Surrogate-model predictions

Calculations on rutile ruthenium dioxide (110) deposited on cubic Mo₃Ga (100) with ML-r²SCAN+rVV10 yield a work of separation of 3.67 J/m².
With ML-r²SCAN+rVV10, we obtain for cubic LaRu₂ (110) deposited on tetragonal Hf₅Te₄ (110) a work of separation of 2.62 J/m².
Calculations on orthorhombic copper germanium telluride (010) deposited on stannite Cu₂CdGeTe₄ (110) with ML-r²SCAN+rVV10 (remark: this method failed a lab check: work of separation) yield a work of separation of 0.64 J/m².
With ML-r²SCAN+rVV10, we obtain for monoclinic titanium monoxide (001) deposited on trigonal samarium oxysulfide (011̄1) (remark: this method failed a lab check: work of separation) a work of separation of 2.16 J/m².